Estimated by a model fitted to DFT

## fluorite CaF2, nearest-neighbor pair of interstitial carbon and magnesium on the calcium site
estimated HSE06 results
binding energy (positive if they attract) (Mg_Ca(0) + C_i(+2) → Mg_Ca–C_i(+2)): 0.86 eV